1. glassy Ga–Ge–Te–S (11 at.% Ga, 22 at.% Ge, 7 at.% Te and 60 at.% S): ML-r2SCAN+D3 (remark: a learned potential made the glass) predicted band gap excluding tail states 1.88 eV
2. SrAlZn$_{4}$Pd(010) slab (space group P$\bar{1}$): ML-r2SCAN+rVV10 electron work function 3.66 eV
3. Bi$_{2}$S(CN$_{2}$)$_{2}$(100) slab (space group C2/c), from the bulk band edges: ML-HSE06 valence band maximum below the vacuum level 6.12 eV
4. Y$_{2}$AlN(10$\bar{1}$0) slab (space group P6$_{3}$/mmc): ML-RPBE E$_{ads}$(H) from RPBE -0.72 eV
5. CsCa₂RuCl₉ (space group Cmmm): ML-r2SCAN+rVV10 and HSE06 low-frequency dielectric constant 6.38
6. glassy Ge–Si–S (16 at.% Ge, 35 at.% Si and 49 at.% S): an ML model of a learned potential mass density (ρ) 2.25 g/cm^3
7. Ta2WO8 (space group Cm), (010) surface: ML-r²SCAN valence band maximum below the vacuum level 7.10 eV
8. junction between In$_{0.625}$Ga$_{0.375}$As$_{0.5}$Sb$_{0.5}$ and In$_{0.8125}$Al$_{0.1875}$As$_{0.3125}$P$_{0.6875}$ (substrate: GaAs(001)): ML-HSE06 with spin–orbit coupling (remark: this method failed a lab check) conduction band lineup (In$_{0.8125}$Al$_{0.1875}$As$_{0.3125}$P$_{0.6875}$ measured from In$_{0.625}$Ga$_{0.375}$As$_{0.5}$Sb$_{0.5}$) 0.22 eV
9. YAs$_{2}$ (space group P4/nmm): ML-r²SCAN unscreened plasma frequency 5.68 eV
10. RuCo$_{6}$Ga$_{5}$(001) slab (space group Cmmm): ML-r²SCAN electron work function 4.53 eV
11. junction between In$_{0.1875}$Al$_{0.8125}$As$_{0.5}$P$_{0.5}$ and AlAs$_{0.875}$P$_{0.125}$ (substrate: In$_{0.3125}$Ga$_{0.6875}$As(001)): ML-HSE06 with spin–orbit coupling (remark: this method failed a lab check) conduction band lineup (AlAs$_{0.875}$P$_{0.125}$ measured from In$_{0.1875}$Al$_{0.8125}$As$_{0.5}$P$_{0.5}$) 0.01 eV
12. chromium monosilicide/zinc oxide (0001) interface: ML-r²SCAN interfacial energy per unit area (γ$_{int}$) 0.37 J/m2
13. Bi2S3 (space group Fddd), Si on Bi's site, in the growth that favours it most: ML-r2SCAN+rVV10 with HSE06 band edges (remark: further charges may be stable) formation energy with the Fermi level at midgap 0.72 eV
14. junction between InAs$_{0.6875}$P$_{0.3125}$ and Al$_{0.5}$Ga$_{0.5}$As$_{0.5625}$Sb$_{0.4375}$ (substrate: InAs(110)): ML-HSE06 with spin–orbit coupling (remark: this method failed a lab check) conduction band lineup (Al$_{0.5}$Ga$_{0.5}$As$_{0.5625}$Sb$_{0.4375}$ measured from InAs$_{0.6875}$P$_{0.3125}$) 0.66 eV
15. Li$_{2}$CdGeTe$_{2}$S$_{2}$ (space group C2), sodium at the cadmium position, in the growth environment that most promotes this defect: ML-r2SCAN with HSE06 band edges (remark: further charges may be stable) formation energy with the Fermi level at midgap 0.58 eV
16. LaN(210) slab (space group Fm$\bar{3}$m), from the bulk band edges: ML-HSE06 valence band maximum below the vacuum level 2.95 eV
17. amorphous SiO2/HfO2 with an oxide layer of 75% Zr and 25% Ge: ML-r²SCAN (remark: a learned potential made the glass; this method failed a lab check; the HfO2 is largely crystalline) ΔVt -0.095 V
18. Rb$_{2}$Mo$_{2}$O$_{7}$ (space group P$\bar{1}$): ML-r²SCAN (remark: without LO-TO splitting) highest optical phonon frequency at Γ 956 cm^-1
19. zirconia with a crystalline RuPtC$_{2}$ metal gate: ML-r²SCAN (remark: a learned potential made the glass; this method failed a lab check) effective work function 4.47 eV
20. Ce$_{3}$Y$_{9}$Ag$_{2}$Sb$_{2}$S$_{22}$ (space group P1): ML-r2SCAN+rVV10, quasi-harmonic to first order mean linear thermal expansion coefficient at 300 K from r2SCAN 10.5 10⁻⁶/K
21. SrBiO$_{3}$(10$\bar{1}$) deposited on bismuth silicon oxide (100): ML-r2SCAN+rVV10 with HSE06 band edges valence band lineup (SrBiO$_{3}$ measured from Bi$_{12}$SiO$_{20}$) 1.05 eV
22. ruthenium(0001) on tantalum(V) nitride (110): ML-r2SCAN+rVV10 with HSE06 band edges electron injection barrier 0.56 eV
23. Pb$_{2}$Ac$_{2}$O$_{5}$(110) slab (space group Cmce): ML-r2SCAN+rVV10 surface energy per unit area 0.66 J/m2
24. LiYMo$_{6}$Se$_{8}$ (space group P1): ML-TASK predicted E$_{g}$ 1.39 eV